monoclinic Cs4KYbBr6Cl6 (No. 10) by ML-r²SCAN+rVV10 shifted to the HSE06 gap -> predicted onset–gap separation (E_onset − E_gap) 0.096 eV
monoclinic Ba2CuMn2F14 (No. 15) by ML-r²SCAN+U shifted to the HSE06 gap -> predicted onset–gap separation (E_onset − E_gap) 0.099 eV
Ba2MoO2(PO4)2 (C2/m) by ML-r²SCAN shifted to the HSE06 gap -> predicted onset–gap separation (E_onset − E_gap) 0.106 eV
RbPmMnS3 (Cmcm) by ML-r²SCAN+rVV10 shifted to the HSE06 gap (remark: 4f levels left out) -> predicted onset–gap separation (E_onset − E_gap) 0.161 eV
monoclinic Ag2Rh2TiSe6 (No. 12) by ML-r²SCAN shifted to the HSE06 gap -> predicted onset–gap separation (E_onset − E_gap) 0.219 eV
monoclinic CsMgVCl6 (No. 5) by ML-r²SCAN+U+rVV10 shifted to the HSE06 gap -> predicted onset–gap separation (E_onset − E_gap) 0.114 eV
tetragonal NaCa2Ga4(CO3)4(OH)8Cl (No. 129) by ML-r²SCAN+rVV10 shifted to the HSE06 gap -> predicted onset–gap separation (E_onset − E_gap) 0.604 eV
orthorhombic Cs5LaCl8 (No. 65) by ML-r²SCAN+U+rVV10 shifted to the HSE06 gap -> predicted onset–gap separation (E_onset − E_gap) 0.135 eV
C12H12PdF2N3O (P-1) by ML-r²SCAN+rVV10 shifted to the HSE06 gap -> predicted onset–gap separation (E_onset − E_gap) 0.070 eV
HfCu2TeSeS (C2/m) by ML-r²SCAN shifted to the HSE06 gap -> predicted onset–gap separation (E_onset − E_gap) 0.319 eV
monoclinic Mn3O2F2 (No. 14) by ML-r²SCAN shifted to the HSE06 gap -> predicted onset–gap separation (E_onset − E_gap) 0.798 eV
hexagonal Y3WO6(BO3) (No. 173) by ML-r²SCAN shifted to the HSE06 gap -> predicted onset–gap separation (E_onset − E_gap) 0.193 eV